Surrogate-model predictions (not calculations).

With ML-DFT-r2SCAN, we obtain for monoclinic PrGaAu3 (P2_1/m) a resistivity times mean free path of 18.4 ×10⁻¹⁶ Ω m².
Calculations on tetragonal Zr5Ga2Te (I4/mcm) with ML-DFT-r2SCAN yield a resistivity times mean free path of 22.7 ×10⁻¹⁶ Ω m².
Calculations on CaMnSi2 (Pnma) with ML-DFT-r2SCAN yield a resistivity times mean free path of 42.1 ×10⁻¹⁶ Ω m².
Calculations on Hf2Zr4Ti (C2/m) with ML-DFT-r2SCAN yield a resistivity times mean free path of 12.1 ×10⁻¹⁶ Ω m².